Estimated by a model fitted to DFT

1. C [Fd-3m, No. 227], interstitial Ni atom complexed with Mg at a substitutional site (Ni$_\text{i}$–Mg$_\text{C}$): ML-HSE06 (remark: shallow levels aren't counted) trap level E$_t$ − E$_v$ (0/-) 2.91 eV
2. monoclinic HfO2 [P21/c], Nb on Hf's site next to interstitial Be: ML-predicted HSE06 binding energy E$_b$ (neutral defects, energy released on pairing) 0.47 eV
3. A-type La$_2$O$_3$, O antisite on the La site complexed with a substitutional Nb impurity at the La site (O$_\text{La}$–Nb$_\text{La}$): surrogate HSE06 binding energy E$_b$ (Nb$_\text{La}^{2+}$ + O$_\text{La}^{-}$ -> (Nb$_\text{La}$-O$_\text{La}$)$^{+}$, energy released on pairing) 1.15 eV
4. 4H-SiC, vacancy-assisted diffusion of substitutional Sn on Si sites, doubly positive: ML-estimated r²SCAN migration barrier 5.81 eV
5. corundum Al$_2$O$_3$, vacancy-assisted diffusion of substitutional Sr on Al sites, net charge -4: ML-predicted HSE06 migration barrier 2.65 eV
6. cuprite Cu$_2$O, interstitial Be atom complexed with a substitutional C impurity at the O site (Be$_\text{i}$–C$_\text{O}$): estimated HSE06 (remark: shallow levels aren't counted) trap level E$_t$ − E$_v$ (+/0) 0.27 eV
7. InGaZnO$_4$ (indium gallium zinc oxide) [P2/m, No. 10], interstitial K atom complexed with a substitutional Fe impurity at the Zn site (K$_\text{i}$–Fe$_\text{Zn}$), ordered mixed crystal: ML-predicted HSE06 binding energy E$_b$ (neutral defects, energy released on pairing) 0.11 eV
8. rutile GeO2 [P42/mnm], Sb on Ge's site next to interstitial Li: ML-HSE06 binding energy E$_b$ (Sb$_\text{Ge}^{+}$ + Li$_\text{i}^{+}$ -> (Sb$_\text{Ge}$-Li$_\text{i}$)$^{2+}$, energy released on pairing) -0.36 eV
9. wurtzite GaN [P6$_3$mc, No. 186], interstitial Be atom complexed with a substitutional Hf impurity at the Ga site (Be$_\text{i}$–Hf$_\text{Ga}$): ML-predicted HSE06 binding energy E$_b$ (Hf$_\text{Ga}^{+}$ + Be$_\text{i}^{2+}$ + 2 e⁻ -> (Hf$_\text{Ga}$-Be$_\text{i}$)$^{+}$, energy released on pairing) -0.18 eV
10. α-quartz SiO$_2$, O self-interstitial complexed with an interstitial K atom (O$_\text{i}$–K$_\text{i}$): surrogate HSE06 binding energy E$_b$ (E$_F$ at the CBM, energy released on pairing) 0.6 eV
11. monoclinic ZrO$_2$, substitutional In impurity at the Zr site complexed with a substitutional F impurity at the O site (In$_\text{Zr}$–F$_\text{O}$): ML-estimated HSE06 binding energy E$_b$ (F$_\text{O}^{0}$ + In$_\text{Zr}^{-}$ + e⁻ -> (F$_\text{O}$-In$_\text{Zr}$)$^{2-}$, energy released on pairing) 0.75 eV
12. GaAs [F-43m], I migration by the vacancy mechanism, zinc-blende, on As's site, paired with a vacancy of As, charge -1: estimated r²SCAN migration barrier 2.92 eV
13. InGaAs2 [P-4m2], Co migration by the interstitial mechanism, ordered zinc-blende, charge +2: surrogate r²SCAN migration barrier 0.45 eV
14. bixbyite In$_2$O$_3$, vacancy-assisted diffusion of substitutional W on In sites, net charge 0: ML-HSE06 migration barrier 3.13 eV
15. wurtzite AlN [P63mc], Fe on Al's site next to Y on Al's site: surrogate HSE06 binding energy E$_b$ (Fe$_\text{Al}^{0}$ + Y$_\text{Al}^{0}$ -> (Fe$_\text{Al}$-Y$_\text{Al}$)$^{0}$, energy released on pairing) 0.09 eV
16. zincblende BN, interstitial F atom complexed with a substitutional Nb impurity at the B site (F$_\text{i}$–Nb$_\text{B}$): ML-HSE06 binding energy E$_b$ (E$_F$ at the VBM, energy released on pairing) 0.17 eV
17. diamond cubic Si, interstitial Cl atom complexed with Al at a substitutional site (Cl$_\text{i}$–Al$_\text{Si}$): ML-HSE06 binding energy E$_b$ (Al$_\text{Si}^{-}$ + Cl$_\text{i}^{+}$ -> (Al$_\text{Si}$-Cl$_\text{i}$)$^{0}$, energy released on pairing) 1 eV
18. β-Ga$_2$O$_3$ [C2/m, No. 12], substitutional As impurity at the Ga site complexed with a substitutional Al impurity at the Ga site (As$_\text{Ga}$–Al$_\text{Ga}$): estimated HSE06 binding energy E$_b$ (E$_F$ at midgap, energy released on pairing) 0.01 eV
19. zinc-blende AlAs [F-43m], Si on Al's site next to interstitial F: ML-HSE06 binding energy E$_b$ (Si$_\text{Al}^{+}$ + F$_\text{i}^{+}$ -> (Si$_\text{Al}$-F$_\text{i}$)$^{2+}$, energy released on pairing) -0.28 eV
20. zincblende ZnS, interstitial Mn atom complexed with a substitutional Al impurity at the Zn site (Mn$_\text{i}$–Al$_\text{Zn}$): estimated HSE06 binding energy E$_b$ (E$_F$ at midgap, energy released on pairing) -0.34 eV
21. fluorite-type NiSi$_2$, vacancy-assisted diffusion of substitutional Mg on Si sites: ML-estimated r²SCAN migration barrier 1.83 eV
22. bixbyite Y$_2$O$_3$, interstitial H atom complexed with a substitutional Sn impurity at the Y site (H$_\text{i}$–Sn$_\text{Y}$): estimated HSE06 (remark: shallow levels aren't counted) trap level E$_t$ − E$_v$ (0/2-) 4.38 eV
23. zincblende CdTe, vacancy-assisted diffusion of substitutional S on Te sites, net charge 0: surrogate r²SCAN migration barrier 1.59 eV
24. alpha-Ge, Zn at a substitutional site complexed with Bi at a substitutional site (Zn$_\text{Ge}$–Bi$_\text{Ge}$): estimated HSE06 binding energy E$_b$ (neutral defects, energy released on pairing) 1.55 eV